# Estimates from a network trained on simulations (not first-principles results)

Crystal & Space group & Case & Theory & Remark & Result \\
\hline
Bi(0001) in contact with NiGe(011) & - & - & ML-r²SCAN+rVV10 & this method failed a lab check & work of separation 0.8 J/m² \\
Ni20Zr6P13 & P-6, hexagonal & - & ML-r2SCAN & - & E_form -0.9 eV atom⁻¹ \\
RbK2Au3As2 & R-3m & (0001) surface & ML-r²SCAN+rVV10 & - & ionization energy 2.5 eV \\
RaBPO5 & P3_221, trigonal & - & ML-r2SCAN & - & electron effective mass 0.5 mₑ \\
SiS2 & I-42d & N on S's site & ML-HSE06 & further charges may be stable & charge-state transition level (0/+1) referenced to the VBM 0.3 eV \\
NiCuSr & P2_13, cubic & (110) surface & ML-r²SCAN+rVV10 & - & vacuum work function 2.5 eV \\
Al0.375Ga0.625As0.4375P0.5625/GaAs on InAs(001) & - & - & ML-HSE06 + spin-orbit coupling & this method failed a lab check & VBO (Al0.375Ga0.625As0.4375P0.5625 relative to GaAs) -0.3 eV \\
P63mc GaN(11-20) on P4mm BaTiO3(100), fit 4 & - & - & ML-r²SCAN+rVV10 & this method failed a lab check & work of separation 2.4 J/m² \\
MgAs2N4 & R-3, rhombohedral & - & ML-HSE06 & - & estimated Eg 4.0 eV \\
CuAg3Pd4 & I4/mmm, tetragonal & - & ML-r2SCAN & - & plasma energy ħω_p 5.8 eV \\
InCrF6 & P-31c & - & ML-r²SCAN+U & - & hole effective mass mp* 21 mₑ \\
GaMgSrLiS4 & I-4, tetragonal & - & ML-HSE06 & - & estimated Eg 4.0 eV \\